ML estimates for possibly hypothetical materials (not calculations):

With ML-r²SCAN, we obtain for Ba8Pb2Sn3Sb3O24 in Pm-3m, no. 221 a shear modulus of 85 GPa.

With ML-r2SCAN+rVV10, we obtain for the potassium molybdenum sulfide KMoS2 in P2/m, no. 10 a shear modulus of 43.0 GPa.